| Compound | Symmetry | Case | Functional | Remark | Result |
|---|---|---|---|---|---|
| PrYGeO4Te | P1 | - | ML-DFT-r2SCAN | - | incompressibility 93 GPa |
| a-Hf0.74Ti0.16Al0.1O1.95 | - | - | ML-r2SCAN with HSE06's shift | a learned potential made the glass; this method failed a lab check | estimated Tauc gap 4.33 eV |
| Mn3Pt12In | P4/mmm | - | ML-DFT-r2SCAN | - | incompressibility 223 GPa |
| CsCaCuH4 | P21/m | - | ML-DFT-r2SCAN | - | hole effective mass 2.74 m0 |
| AuSi3 on amorphous HfO2 with 4.5 O/nm² between them | - | - | ML-DFT-r2SCAN | a learned potential made the glass; this method failed a lab check | Φ_m,eff 3.89 eV |
| zinc orthotellurate | C2/c | - | ML-DFT-HSE06 | - | high-frequency dielectric constant 3.77 |
| SrSmAlO4 | I4mm | - | ML-r2SCANh | - | enthalpy of formation -3.50 eV atom⁻¹ |
| β-Al0.25In0.25Ga1.5O3–β-(Al0.75In0.25)2O3 heterointerface on β-Ga2O3(010) | - | - | an ML model of a dielectric-dependent hybrid+SOC | this method failed a lab check | conduction band step from β-Al0.25In0.25Ga1.5O3 to β-Al1.5In0.5O3 0.82 eV |
| NaI(100) on an YPtSb(110) substrate | - | - | ML-r2SCAN+rVV10 with HSE06 band edges | - | valence band step from YPtSb to NaI -3.46 eV |
| Lu3Tc–a-HfO2 interface | - | - | ML-DFT-r2SCAN | a learned potential made the glass | unrelaxed work of separation 3.70 J/m2 |
| Sc3AlAs4 | P-43m | (Al_Sc + Sc_Al) defect complex, charge: 0 | ML-r2SCAN+rVV10 | - | formation energy of a close antisite pair 0.12 eV |
| In2LaRh4Sb3 | P-4m2 | - | ML-DFT-r2SCAN | - | enthalpy of formation -0.67 eV atom⁻¹ |
| TaNi3(010)/NdNbO4(010) | - | - | ML-r2SCAN+rVV10 with HSE06 band edges | this method failed a lab check; 4f levels left out | Schottky barrier Φ_n 0.86 eV |
| TaHg6(12-32) slab | R-3 | - | ML-DFT-r2SCAN | - | surface energy per unit area 0.45 J/m2 |
| Pd2Ga on GaN(0001) | - | - | ML-r2SCAN with HSE06 band edges | this method failed a lab check | Schottky barrier Φ_n 1.10 eV |
| In0.8125Al0.1875As0.8125Sb0.1875–In0.25Ga0.75As0.3125Sb0.6875 heterointerface on In0.125Al0.875Sb(001) | - | - | ML-HSE06+SOC | this method failed a lab check | valence band step from In0.25Ga0.75As0.3125Sb0.6875 to In0.8125Al0.1875As0.8125Sb0.1875 -0.37 eV |
| AuGa on a GaN(000-1) substrate | - | - | ML-r2SCAN with HSE06 band edges | this method failed a lab check | Schottky barrier Φ_n 1.11 eV |
| V5Si3(100)/Zn2SnO4(001) [spinel (100)] | - | - | ML-r2SCAN+rVV10 with HSE06 band edges | this method failed a lab check | Schottky barrier Φ_n -0.05 eV |
| Na3LaO3 | R-3 | at 300 K | ML-DFT-r2SCAN | - | isotopically pure lattice thermal conductivity 3.3 W m-1 K-1 |
| PaNi4Pt | F-43m | - | ML-DFT-r2SCAN | - | estimated energy gap 0.00 eV |
| K2NaBiF6 | Fm-3m | - | ML-DFT-HSE06 | - | high-frequency dielectric constant 2.13 |
| RbSr2Nb3O10 | P4/mmm | - | ML-DFT-r2SCAN | - | static ε_r 85 |
| β-Ga2O3–β-Al1.25In0.5Ga0.25O3 heterointerface on β-Al0.25In0.25Ga1.5O3(010) | - | - | an ML model of a dielectric-dependent hybrid+SOC | this method failed a lab check | conduction band step from β-Ga2O3 to β-Al1.25In0.5Ga0.25O3 0.44 eV |
| V2C(010) on a TmN(100) substrate | - | - | ML-r2SCAN+rVV10 | this method failed a lab check | work of separation (WoS) 2.53 J/m2 |
| LaCo2Al9 | P6/mmm | - | ML-DFT-r2SCAN | - | incompressibility 100 GPa |
| amorphous Si96La4 oxynitride with 27% N | - | - | ML-DFT-r2SCAN | a learned potential made the glass | estimated band gap E_g including band-tail states 3.49 eV |
| a-Se30Si13Te57 | - | - | ML-DFT-HSE06 | a learned potential made the glass | estimated energy gap excluding band tails 1.54 eV |
| CuBSe2 | I-42d | point defect Cl_Se | ML-r2SCAN with HSE06 band edges | further charges may be stable | (0/-1) thermodynamic transition level above the valence band edge 1.73 eV |
| a-Ge0.2Te0.6Se0.2 | - | - | ML-DFT-HSE06 | a learned potential made the glass | estimated energy gap excluding band tails 1.42 eV |
| a-Nb0.49B0.32Te0.19O2.085 | - | - | ML-r2SCAN+rVV10 | a learned potential made the glass | E_form -2.42 eV atom⁻¹ |
| Mg4MnPt15 | Pmmm | - | ML-DFT-r2SCAN | - | enthalpy of formation -0.61 eV atom⁻¹ |
| VPd2 on a β-Ga2O3(-201) substrate | - | - | ML-r2SCAN with HSE06 band edges | this method failed a lab check | Schottky barrier Φ_n 0.12 eV |